Predictions of a model fitted to DFT (not first-principles results).

We ran ML-HSE06 on a monoclinic Sr$_{2}$InSbO$_{6}$(010) slab (space group P2$_{1}$/c, #14) (from the bulk band edges) and found that its ionization potential (IP) is 7.55 eV.
We ran ML-r2SCAN on Ag2IrCuIn4 (space group Amm2) and found that its estimated E$_{g}$ is 0.00 eV.
When Cmcm TaB(001) on a P6$_{3}$/mmc Zn(0001) substrate is calculated with ML-r2SCAN+rVV10 (remark: this method failed a lab check), the separation work is 2.83 J/m2.
When monoclinic terbium pentaphosphide (space group P2$_{1}$/m, #11) (at 300 kelvin) is calculated with ML-r2SCAN, the monoisotopic lattice thermal conductivity is 7.9 W/(m·K).